Q: What does ML-r2SCAN meta-GGA give for cubic Ba6Ti3PoPb2O18 (No. 225)?
A: The hole eff. mass is 1.1 m_e.

Q: What does ML-r²SCAN+rVV10 give for the orthorhombic ordered Ga2Sn0.6Ge0.4(310) surface (No. 46)?
A: The γ_surf is 0.7 J m-2.

Task: estimate the ML-r2SCAN meta-GGA result for silicon titanium scandium oxide glass (Ti/(Si+Ti+Sc) = 0.42, Sc/(Si+Ti+Sc) = 0.05) (remark: a learned potential made the glass).
Answer: predicted electronic gap counting tail states 3.2 eV

Task: estimate the ML model of a dielectric-dependent hybrid with spin–orbit coupling result for BaSnO3/La0.5Y0.5In0.25Sc0.75O3 on LaScO3(001) (remark: this method failed a lab check).
Answer: ΔEv (BaSnO3 relative to La0.5Y0.5In0.25Sc0.75O3) -0.6 eV

Task: estimate the ML-r²SCAN+rVV10 with HSE06 band edges result for 1L MoSSe (Se side down)/nickel ditelluride (remark: this method failed a lab check).
Answer: Ec − EF at the interface 1.0 eV

Q: What does ML-HSE06 with spin–orbit coupling give for a GaAsP (P content 25%)/Al0.25Ga0.75As0.9375P0.0625 heterostructure, strained to GaAs (001) (remark: this method failed a lab check)?
A: The ΔEc (Al0.25Ga0.75As0.9375P0.0625 relative to GaAs0.75P0.25) is 0.1 eV.

Q: What does ML-HSE06 hybrid DFT give for CsCrS2 (P-3m1)?
A: The high-frequency dielectric constant ε∞ is 6.0.

Task: estimate the ML-r²SCAN+rVV10 with HSE06 band edges result for P-3m1 MgBr2(0001) on Pm-3m KMgF3(100).
Answer: ΔEv (MgBr2 relative to KMgF3) 1.3 eV

Task: estimate the ML-r2SCAN meta-GGA result for monoclinic Al2Ag4Ca3 (No. 12).
Answer: shear elastic modulus 20 GPa

Q: What does ML-vdW-DF3-opt2 give for the trigonal Bi2Mg2Te5(0001) surface (No. 164)?
A: The γ_surf is 0.1 J m-2.

Task: estimate the ML model of a learned potential result for Se-Ge-Te glass (22 at.% Ge and 7 at.% Te, balance Se).
Answer: density 4.1 g cm⁻³

Q: What does ML-r²SCAN+rVV10 give for an argon(110)/zinc silicon nitride (010) junction (remark: this method failed a lab check)?
A: The separation work is 0.1 J m-2.

Q: What does ML-r²SCAN+rVV10 with HSE06 band edges give for Fm-3m Fe3Si(111) on F-43m InAs(100) (remark: this method failed a lab check)?
A: The Ec − EF at the interface is -0.2 eV.

Task: estimate the ML-r2SCAN meta-GGA result for the tetragonal Al4Ta2Ca(101) surface (No. 139).
Answer: E_vac − EF 3.5 eV

Task: estimate the ML-r2SCAN meta-GGA result for the neutral point defect v_Ca in orthorhombic Pt7Mo2Sn6Mn2Ca9 (No. 62) (in the calcium-rich limit).
Answer: formation energy E_f 2.5 eV

Task: estimate the ML-r2SCAN meta-GGA result for tetragonal RuCo3Mn2La (No. 141).
Answer: predicted band gap 0.0 eV

Q: What does ML-r²SCAN+rVV10 give for monolayer MoTe2 on Bi(0001)?
A: The work per unit area to rigidly separate the interface is 0.3 J m-2.

Task: estimate the ML-r2SCAN meta-GGA result for orthorhombic potassium gadolinium molybdate (KGdMo2O8) (No. 60).
Answer: r2SCAN electronic dielectric constant 3.3

Task: estimate the ML-r²SCAN+rVV10 with HSE06 band edges result for the neodymium gallate (110)/cadmium telluride (110) heterojunction (remark: 4f levels left out).
Answer: ΔEv (NdGaO3 relative to CdTe) -2.5 eV

Q: What does ML-r2SCAN meta-GGA give for Y3Pd13 (Amm2)?
A: The shear elastic modulus is 47 GPa.

Task: estimate the ML-r2SCAN meta-GGA result for TlBTe2 (R-3m).
Answer: hole eff. mass 0.4 m_e

Q: What does an ML model of a dielectric-dependent hybrid with spin–orbit coupling give for β-Al1.25In0.5Ga0.25O3/β-AlIn0.5Ga0.5O3 on β-AlIn0.25Ga0.75O3(001) (remark: this method failed a lab check)?
A: The ΔEc (β-AlIn0.5Ga0.5O3 relative to β-Al1.25In0.5Ga0.25O3) is -0.3 eV.

Task: estimate the ML-evGW0 result for orthorhombic ordered Na1.5K0.5S (No. 72).
Answer: predicted band gap 4.9 eV

Q: What does ML-r2SCAN meta-GGA give for a dilute Pt solute in Mn (P4132)?
A: The dissolution energy from the elemental solute is -1.3 eV.